Surrogate-model predictions

1. Ta<sub>2</sub>Ni(110) with a Pt(100) overlayer: ML-estimated r²SCAN+rVV10 work of separation per unit area 6.22 J m-2
2. BeO(10-10) with a TmTl(111) overlayer: ML-estimated r²SCAN+rVV10 (remark: this method failed a lab check: work of separation) work of separation per unit area 1.48 J m-2
3. HfN(100) with an YRh<sub>2</sub>(100) overlayer: ML-estimated r²SCAN+rVV10 work of separation per unit area 2.81 J m-2
4. BaNb<sub>4</sub>O<sub>6</sub>(001) with a LiZn(110) overlayer: ML-estimated r²SCAN+rVV10 work of separation per unit area 1.52 J m-2
5. ZnGeP<sub>2</sub>(110) with a hexagonal BN(0001) overlayer: ML-estimated r²SCAN+rVV10 work of separation per unit area 0.3 J m-2
6. CuTe(001) with a PdCoO<sub>2</sub>(01-12) overlayer: ML-estimated r²SCAN+rVV10 work of separation per unit area 0.55 J m-2
7. LaRh<sub>2</sub>(110) with a HfMo<sub>2</sub>(100) overlayer: ML-estimated r²SCAN+rVV10 work of separation per unit area 4.32 J m-2
8. RuSb<sub>2</sub>(010) with a NbRuSb(100) overlayer: ML-estimated r²SCAN+rVV10 work of separation per unit area 2.04 J m-2
9. trigonal Pr<sub>2</sub>O<sub>3</sub>(0001) with a BaMoO<sub>4</sub>(001) overlayer: ML-estimated r²SCAN+rVV10 work of separation per unit area 0.95 J m-2
10. AlGaAs<sub>2</sub>(001) [zincblende (100)] with a Ca<sub>3</sub>Ti<sub>2</sub>O<sub>7</sub>(100) overlayer: ML-estimated r²SCAN+rVV10 work of separation per unit area 1.18 J m-2
11. Pm-3n Nb3Au(100) on Pm-3m LaZn(110): ML-estimated r²SCAN+rVV10 work of separation per unit area 2.77 J m-2
12. P4/mmm FePt(001) on Pm-3m KMgF3(110): ML-estimated r²SCAN+rVV10 (remark: this method failed a lab check: work of separation) work of separation per unit area 0.68 J m-2
13. CaMg<sub>2</sub>As<sub>2</sub>(0001) with a Ho(10-10) overlayer: ML-estimated r²SCAN+rVV10 (remark: this method failed a lab check: work of separation) work of separation per unit area 1.5 J m-2
14. BaMoO<sub>3</sub>(100) with a Ba<sub>2</sub>Nb<sub>5</sub>O<sub>9</sub>(001) overlayer: ML-estimated r²SCAN+rVV10 work of separation per unit area 3.06 J m-2
15. hexagonal NbN(10-10) with a Bi(01-12) overlayer: ML-estimated r²SCAN+rVV10 work of separation per unit area 0.77 J m-2
16. RbO(011) with a TiO<sub>2</sub>(100) [P4<sub>2</sub>/mnm] overlayer: ML-estimated r²SCAN+rVV10 work of separation per unit area 0.49 J m-2
17. La(001)/Al-terminated Ta<sub>2</sub>AlC(0001) stack: ML-estimated r²SCAN+rVV10 (remark: this method has passed no lab check, and failed one on pairs that react) interface separation energy 2.32 J m-2
18. Li(110) with an Y<sub>2</sub>C(10-14) overlayer: ML-estimated r²SCAN+rVV10 work of separation per unit area 1.07 J m-2
19. Re(0001)/Li-terminated LiAlO<sub>2</sub>(101) stack: ML-estimated r²SCAN+rVV10 (remark: this method failed a lab check: a work of adhesion's change between two substrates) interface separation energy 0.75 J m-2
20. Ce(001)/YPO<sub>4</sub>(100) stack: ML-estimated r²SCAN+rVV10 (remark: this method failed a lab check: a work of adhesion's change between two substrates) interface separation energy 1.19 J m-2
21. FeSi(110) with an YNiBi(110) overlayer: ML-estimated r²SCAN+rVV10 work of separation per unit area 2.99 J m-2
22. Fm-3m Al(111) on Pm-3m ScF3(110): ML-estimated r²SCAN+rVV10 (remark: this method failed a lab check: work of separation) work of separation per unit area 0.33 J m-2
23. hexagonal NbN(10-10) with a Hf<sub>3</sub>AlN(021) overlayer: ML-estimated r²SCAN+rVV10 work of separation per unit area 3.95 J m-2
24. Pnma IrSi(010) on Pm-3m HoTl(111): ML-estimated r²SCAN+rVV10 work of separation per unit area 2.93 J m-2
25. ScNbO<sub>4</sub>(010) with a PdCu<sub>3</sub>(110) overlayer: ML-estimated r²SCAN+rVV10 (remark: this method failed a lab check: work of separation) work of separation per unit area 1.08 J m-2
26. Sc<sub>2</sub>Si<sub>2</sub>O<sub>7</sub>(010) with an In(110) overlayer: ML-estimated r²SCAN+rVV10 (remark: this method failed a lab check: work of separation) work of separation per unit area 0.69 J m-2
27. Al(100) with a VB(010) overlayer: ML-estimated r²SCAN+rVV10 work of separation per unit area 3.7 J m-2
28. PrOCl(001) with a Rh<sub>2</sub>P(100) overlayer: ML-estimated r²SCAN+rVV10 (remark: this method failed a lab check: work of separation) work of separation per unit area 1.03 J m-2
29. Sr(111)/PtSi(210) stack: ML-estimated r²SCAN+rVV10 (remark: this method has passed no lab check, and failed one on pairs that react) interface separation energy 2.27 J m-2
30. Co<sub>2</sub>MnSn(111) with a ThSe(100) overlayer: ML-estimated r²SCAN+rVV10 work of separation per unit area 3.01 J m-2
31. OsP<sub>2</sub>(010) with a ScAl<sub>3</sub>N<sub>4</sub>(010) [wurtzite (11-20)] overlayer: ML-estimated r²SCAN+rVV10 work of separation per unit area 2.17 J m-2
32. TaC(100) with a Nb<sub>2</sub>C(100) overlayer: ML-estimated r²SCAN+rVV10 work of separation per unit area 3.33 J m-2